Estimates, from a fitted model

# ML-estimated highest Γ-point phonon frequency [cm⁻¹]; ML-estimated heat conductivity [W/(m K)]; ML-estimated modulus of rigidity [GPa]
Rb$_2$AgRuCl$_6$, 331, 0.55, 8.8
ZrFeBi$_{0.73}$Sm$_{0.27}$PbO$_6$, 690, 1.55, 50
C$_2$F$_3$O$_6$Sr$_2$Yb, 1451, 2.20, 40.1
ZnSi$_2$, 412, 15.6, 47.7
Y$_3$V$_2$As$_3$O$_{17}$, 962, 4.75, 52
V$_{0.15}$Ti$_{0.85}$Se$_2$, 325, 2.24, 22.1
La$_2$O$_5$W [I4/m], 734, 3.05, 58
As$_{1.04}$Te$_{0.95}$Se$_{0.05}$, 196, 0.98, 20.9
Zr$_{1.0104}$Hf$_{0.0097}$Si$_{0.9709}$P$_{0.0058}$S$_{0.0015}$O$_4$, 1009, 11.5, 104
Co4CO4, 923, 3.62, 60
Sn$_{0.08}$Si$_{0.92}$, 516, 24.9, 56
lithium lanthanum orthosilicate (LiLaSiO$_4$), 939, 3.08, 56
SbBrO, 554, 1.48, 15.1
In$_{0.6}$Ga$_{0.4}$N, 677, 31.4, 75
TaSe2O9, 1031, 3.31, 24.6
CuS$_2$Br, 400, 2.00, 13.2
ordered CsS$_{1.5}$Se$_{0.5}$, 461, 0.57, 6.0
EuRu$_2$Ge$_2$, 283, 13.6, 54
Al$_{0.99}$Eu$_{0.01}$OBr, 870, 5.1, 23.8
K2SiNiO4, 983, 2.48, 27.7
TlAuS$_5$, 461, 1.04, 10.7
Ca$_6$CO$_8$, 1040, 3.78, 53
Rb$_2$NaGa$_{0.99}$Ge$_{0.01}$F$_6$, 530, 2.21, 26.4
SrSi0.8Ge0.2, 344, 2.97, 32.0
HfP2O7, 1296, 6.8, 53
Ba2Na3NbP4, 388, 1.52, 19.3
CaIr0.79Rh0.21O3, 683, 3.32, 62
DyYO$_3$ [Pnma], 627, 2.58, 78
Zn$_{0.9329}$Co$_{0.0491}$Cr$_{2.006}$Al$_{0.004}$O$_4$ [Fd$\bar{3}$m], 686, 8.0, 80
PFeMoO$_7$, 1222, 3.05, 31.1
CaV2P2, 387, 6.3, 60
Ni2As2Se7, 304, 2.39, 22.4